crystal; space group; system; theory; remark; result
interface of In₀.₁₂₅Al₀.₄₃₇₅Ga₀.₄₃₇₅N with In₀.₃₁₂₅Al₀.₄₃₇₅Ga₀.₂₅N on a (0001) Al₀.₄₃₇₅Ga₀.₅₆₂₅N substrate; -; -; ML-HSE06+SOC; this method failed a lab check; hole barrier from In₀.₁₂₅Al₀.₄₃₇₅Ga₀.₄₃₇₅N into In₀.₃₁₂₅Al₀.₄₃₇₅Ga₀.₂₅N -0.25 eV
NaLaCu₂BiSb₃; #115; (114)-oriented surface; ML-r2SCAN; -; r²SCAN adsorption energy of N 0.76 eV